Surrogate-model predictions

hexagonal Ru(0001)/trigonal SrMg$_2$N$_2$(0001) by ML-predicted r2SCAN+rVV10 (remark: this method failed a lab check: work of separation) -> work of separation 1.7 J/m²
bct In(110)/scheelite-type CaWO$_4$(001) by ML-predicted r2SCAN+rVV10 (remark: this method failed a lab check: work of separation) -> work of separation 0.4 J/m²
hexagonal WC(10-10)/hexagonal CrSi$_2$(10-10) by ML-predicted r2SCAN+rVV10 (remark: this method failed a lab check: work of separation) -> work of separation 3.8 J/m²
orthorhombic Bi$_2$GeO$_5$(110)/orthorhombic ZrGeTe$_4$(010) by ML-predicted r2SCAN+rVV10 -> work of separation 0.3 J/m²
hexagonal Zr(10-11)/rhombohedral Sr$_2$NBr(10-11) by ML-predicted r2SCAN+rVV10 (remark: this method failed a lab check: work of separation) -> work of separation 1 J/m²
face-centered cubic Au(100)/cubic SrF$_2$(111) by ML-predicted r2SCAN+rVV10 (remark: this method failed a lab check: work of separation) -> work of separation 0.5 J/m²
NaCl-type ThP(100)/hexagonal YCuO$_2$(11-20) by ML-predicted r2SCAN+rVV10 (remark: this method failed a lab check: work of separation) -> work of separation 1.7 J/m²
cubic BaO(100)/orthorhombic SrBi$_2$Ta$_2$O$_9$(100) by ML-predicted r2SCAN+rVV10 -> work of separation 1.3 J/m²
Pm-3m ScAl3(111) on Pm-3m BaMoO3(110) by ML-predicted r2SCAN+rVV10 -> work of separation 1.8 J/m²
inverse perovskite Ti$_3$AlN(110)/orthorhombic Cr$_3$C$_2$(100) by ML-predicted r2SCAN+rVV10 -> work of separation 4.9 J/m²
cubic MgPd(100)/cubic CaO(100) by ML-predicted r2SCAN+rVV10 (remark: this method failed a lab check: work of separation) -> work of separation 0.9 J/m²
PbFCl-type LaSF(001)/trigonal BaMg$_2$Sb$_2$(0001) by ML-predicted r2SCAN+rVV10 -> work of separation 0.8 J/m²
Pm-3m TmTl(110) on P-421c Pd4S(001) by ML-predicted r2SCAN+rVV10 -> work of separation 3.5 J/m²
face-centered cubic Pb(111)/orthorhombic LaYO$_3$(110) by ML-predicted r2SCAN+rVV10 (remark: this method failed a lab check: work of separation) -> work of separation 0.7 J/m²
face-centered cubic Al(111)/monoclinic BaTi$_2$O$_5$(001) by ML-predicted r2SCAN+rVV10 (remark: this method failed a lab check: work of separation) -> work of separation 0.3 J/m²
tetragonal Ti$_4$O$_5$(100)/tetragonal Nb$_4$O$_5$(101) by ML-predicted r2SCAN+rVV10 -> work of separation 3 J/m²
hexagonal Ta$_3$AlC$_2$(0001)/hexagonal ZnO(0001)A by ML-predicted r2SCAN+rVV10 (remark: this method failed a lab check: work of separation) -> work of separation 4.2 J/m²
cubic V$_3$Sb(110)/antifluorite Na$_2$O(110) by ML-predicted r2SCAN+rVV10 (remark: this method failed a lab check: work of separation) -> work of separation 2.5 J/m²
C49 ZrSi$_2$(010)/orthorhombic Nb$_2$C(100) by ML-predicted r2SCAN+rVV10 -> work of separation 3.7 J/m²
CrB-type TaB(001)/bct In(001) by ML-predicted r2SCAN+rVV10 -> work of separation 2.4 J/m²
tetragonal Sn(110)/cubic RbF(100) by ML-predicted r2SCAN+rVV10 (remark: this method failed a lab check: work of separation) -> work of separation 0.3 J/m²
hexagonal AuSn(10-11)/β-BiF$_3$(010) by ML-predicted r2SCAN+rVV10 (remark: this method failed a lab check: work of separation) -> work of separation 0.5 J/m²
cubic TiN(100)/rhombohedral LiPb(11-20) by ML-predicted r2SCAN+rVV10 -> work of separation 0.9 J/m²
hexagonal MgTe(11-20)/rhombohedral BiAlO$_3$(11-20) by ML-predicted r2SCAN+rVV10 -> work of separation 1 J/m²
cubic TbHg(111)/hexagonal La$_{10}$Si$_8$O$_3$(10-10) by ML-predicted r2SCAN+rVV10 -> work of separation 2 J/m²
Ta$_2$C(01−12)–Ga(010) interface by ML-predicted r2SCAN+rVV10 (remark: this method has passed no lab check, and failed one on pairs that react) -> work of separation 3.5 J/m²
NbC(110)–Be(0001) interface by ML-predicted r2SCAN+rVV10 (remark: this method has passed no lab check, and failed one on pairs that react) -> work of separation 3.8 J/m²
face-centered cubic Al(110)/cubic KBr(100) by ML-predicted r2SCAN+rVV10 (remark: this method failed a lab check: work of separation) -> work of separation 0.2 J/m²
rhombohedral Sb(0001)/cubic LaZn(110) by ML-predicted r2SCAN+rVV10 -> work of separation 1.3 J/m²
P4/mmm TiAl(001) on Fm-3m Au(100) by ML-predicted r2SCAN+rVV10 -> work of separation 4.9 J/m²
cubic CoSi(111)/rhombohedral NiCl$_2$(0001) by ML-predicted r2SCAN+rVV10 (remark: this method failed a lab check: work of separation) -> work of separation 0.7 J/m²
Cmcm ScGe(001) on I-42m Cu2HgGeS4(001) by ML-predicted r2SCAN+rVV10 (remark: this method failed a lab check: work of separation) -> work of separation 1.4 J/m²